formula & method & remark & unrelaxed work of adhesion [J/m²] \\
\hline
largely disordered La3Ir on amorphous ZrO2 with 4.5 O/nm² between them & ML-r2SCAN meta-GGA & a learned potential made the glass & 4.26 \\
Sr₃Fe gate electrode on amorphous Al₂O₃, interfacial oxygen 2 nm⁻² & ML-r2SCAN meta-GGA & a learned potential made the glass & 2.49 \\
largely disordered PtZr gate electrode on amorphous HfO₂, interfacial oxygen 7 nm⁻² & ML-r2SCAN meta-GGA & a learned potential made the glass & 3.89 \\
crystalline Nb₃MoC₄ gate electrode on amorphous SiO₂ & ML-r2SCAN meta-GGA & a learned potential made the glass & 0.72 \\
crystalline CuRh gate electrode on amorphous Al₂O₃, interfacial oxygen 7 nm⁻² & ML-r2SCAN meta-GGA & a learned potential made the glass & 1.63 \\
Os3Lu on amorphous ZrO2 & ML-r2SCAN meta-GGA & a learned potential made the glass & 3.56 \\
largely disordered NiIr gate electrode on amorphous ZrO₂, interfacial oxygen 2 nm⁻² & ML-r2SCAN meta-GGA & a learned potential made the glass & 2.15 \\
MoY gate electrode on amorphous ZrO₂ & ML-r2SCAN meta-GGA & a learned potential made the glass & 3.97 \\